Estimates for ideal, clean interfaces

ML-r²SCAN+rVV10 predicts that Fm-3m ZrB12(110) on Pm-3n W(110) has a work of separation of 5.4 J/m².
ML-r²SCAN+rVV10 gives Pm-3m ZrRu(100) on Pmn21 Cu2HgSiSe4(010) (remark: this method failed a lab check: work of separation) a work of separation of 2.5 J/m².
ML-r²SCAN+rVV10 gives hexagonal Si3N4(0001) covered by BeTe(111)B a work of separation of 1.8 J/m².
ML-r²SCAN+rVV10 gives Ba3V2O8(01-12) covered by KNbO3(010) a work of separation of 1.1 J/m².
ML-r²SCAN+rVV10 gives P6222 NbGe2(0001) on F-43m ScNiSb(110) (remark: this method failed a lab check: work of separation) a work of separation of 2.4 J/m².
ML-r²SCAN+rVV10 gives Ni3Sn4(20-1) covered by NiSb(10-10) a work of separation of 1.7 J/m².
ML-r²SCAN+rVV10 gives SnO2(100) covered by P2O5(100) a work of separation of 0.2 J/m².
ML-r²SCAN+rVV10 gives MoB2(10-11) covered by Ti3Se4(11-20) a work of separation of 2.1 J/m².
ML-r²SCAN+rVV10 predicts that Mn3Ga(001) covered by SrSn(010) has a work of separation of 1.3 J/m².
ML-r²SCAN+rVV10 gives a film of Li(110) on orthorhombic perovskite-type SrHfO3(001) (remark: this method failed a lab check: a work of adhesion's change between two substrates) a work of separation of 1.2 J/m².
ML-r²SCAN+rVV10 gives V3Sn(110) covered by TmAu(110) a work of separation of 3.3 J/m².
ML-r²SCAN+rVV10 predicts that Hf3Ge2(110) covered by Bi2Ir2O7(110) has a work of separation of 4.5 J/m².
ML-r²SCAN+rVV10 predicts that Cr3C2(001) covered by SiTe2(10-10) has a work of separation of 2.5 J/m².
ML-r²SCAN+rVV10 gives Im-3m Cr(110) on P4/mbm Nb3Si2(110) a work of separation of 4.2 J/m².
ML-r²SCAN+rVV10 gives TaP(001) covered by Ag(100) a work of separation of 3 J/m².
ML-r²SCAN+rVV10 predicts that P4/nmm ZrSiS(001) on R-3c IrF3(10-14) (remark: this method failed a lab check: work of separation) has a work of separation of 1.5 J/m².